Q: What does ML-r2SCAN meta-GGA give for Fe₄Ge₃MgNi in #129?
A: The K_0 is 118 GPa.